Surrogate-model predictions for known or invented materials (not first-principles results):

Calculations on antifluorite Na2Te (110) with a hexagonal Cd (0001) overlayer, coincidence cell 2 with ML-r2SCAN+rVV10 with HSE06 band edges (remark: this method failed a lab check) yield a Φ_Bn of 0.9 eV.

Calculations on rhombohedral Ge4As2Te7 (0001) with a hcp Lu (0001) overlayer with ML-r2SCAN+rVV10 with HSE06 band edges (remark: this method failed a lab check) yield a Φ_Bn of 0.0 eV.

Calculations on R3m NiS(02-21) on P63/mmc InGaO3(11-20) with ML-r2SCAN+rVV10 with HSE06 band edges (remark: this method failed a lab check) yield a Φ_Bn of 0.7 eV.

Calculations on chalcopyrite MgGeAs2 (110) with a rhombohedral SrSn2As2 (0001) overlayer with ML-r2SCAN+rVV10 with HSE06 band edges (remark: this method failed a lab check) yield a Φ_Bn of 0.7 eV.

With ML-r2SCAN+rVV10 with HSE06 band edges, we obtain for trigonal BaZnO2 (0001) with a cubic TiN (100) overlayer (remark: this method failed a lab check) a Φ_Bn of 0.5 eV.

Calculations on hexagonal ZnO (10-10) with a fcc Pt (111) overlayer with ML-r2SCAN+rVV10 with HSE06 band edges (remark: this method failed a lab check) yield a Φ_Bn of 0.7 eV.

With ML-r2SCAN+rVV10 with HSE06 band edges, we obtain for Cmcm ZrSi2(021) on P3221 SiO2(10-10) (remark: this method failed a lab check) a Φ_Bn of 3.1 eV.

Calculations on cubic MgS (100) with a B2 PrMg (111) overlayer with ML-r2SCAN+rVV10 with HSE06 band edges (remark: this method failed a lab check; 4f levels left out) yield a Φ_Bn of 0.6 eV.

Calculations on cubic MgAl2O4 (100) with a hexagonal TaSi2 (0001) overlayer, coincidence cell 2 with ML-r2SCAN+rVV10 with HSE06 band edges (remark: this method failed a lab check) yield a Φ_Bn of 2.9 eV.

Calculations on rhombohedral Bi2GeTe4 (0001) with a hexagonal Sc5Ge3 (10-11) overlayer with ML-r2SCAN+rVV10 with HSE06 band edges (remark: this method failed a lab check) yield a Φ_Bn of -0.3 eV.

With ML-r2SCAN+rVV10 with HSE06 band edges, we obtain for Pnma Co2Si(001) on F-43m InAs(111)A (remark: this method failed a lab check) a Φ_Bn of -0.1 eV.

With ML-r2SCAN+rVV10 with HSE06 band edges, we obtain for zircon-type ZrSiO4 (110) with a TiSi2 (021) [Cmcm] overlayer (remark: this method failed a lab check) a Φ_Bn of 1.5 eV.

Calculations on tetragonal Ba2HfS4 (001) with a cubic TiC (100) overlayer with ML-r2SCAN+rVV10 with HSE06 band edges (remark: this method failed a lab check) yield a Φ_Bn of 0.0 eV.

Calculations on Pnma TiSi(001) on Fm-3m Mg2Si(110) with ML-r2SCAN+rVV10 with HSE06 band edges (remark: this method failed a lab check) yield a Φ_Bn of 0.1 eV.

Calculations on cubic Ge (100) with an α-MoB (001) overlayer with ML-r2SCAN+rVV10 with HSE06 band edges (remark: this method failed a lab check) yield a Φ_Bn of 0.5 eV.

With ML-r2SCAN+rVV10 with HSE06 band edges, we obtain for rhombohedral Ga2O3 (10-11) with a L12 VRh3 (110) overlayer (remark: this method failed a lab check) a Φ_Bn of 0.9 eV.

With ML-r2SCAN+rVV10 with HSE06 band edges, we obtain for α-BiTaO4 (110) with a hexagonal MgB2 (10-10) overlayer (remark: this method failed a lab check) a Φ_Bn of 1.0 eV.

Calculations on cubic BaZrO3 (100) with a tetragonal TaO2 (100) overlayer with ML-r2SCAN+rVV10 with HSE06 band edges (remark: this method failed a lab check) yield a Φ_Bn of 0.7 eV.

Calculations on orthorhombic Sc2Te3 (001) with a fcc Rh (111) overlayer with ML-r2SCAN+rVV10 with HSE06 band edges (remark: this method failed a lab check) yield a Φ_Bn of 0.2 eV.

Calculations on Pm-3m TiIr3(100) on P-3m1 BaMg2Bi2(0001) with ML-r2SCAN+rVV10 with HSE06 band edges (remark: this method failed a lab check) yield a Φ_Bn of 0.3 eV.

Calculations on antifluorite K2Te (111) with a tetragonal MoO2 (101) overlayer with ML-r2SCAN+rVV10 with HSE06 band edges (remark: this method failed a lab check) yield a Φ_Bn of 0.7 eV.

With ML-r2SCAN+rVV10 with HSE06 band edges, we obtain for tetragonal CaMoO4 (001) with a hexagonal AuSn (10-11) overlayer (remark: this method failed a lab check) a Φ_Bn of 0.6 eV.

With ML-r2SCAN+rVV10 with HSE06 band edges, we obtain for hexagonal AlN (11-20) with a L12 VIr3 (111) overlayer (remark: this method failed a lab check) a Φ_Bn of 3.0 eV.

Calculations on orthorhombic SnS (100) with a tetragonal CrO2 (100) overlayer with ML-r2SCAN+rVV10 with HSE06 band edges (remark: this method failed a lab check) yield a Φ_Bn of 1.2 eV.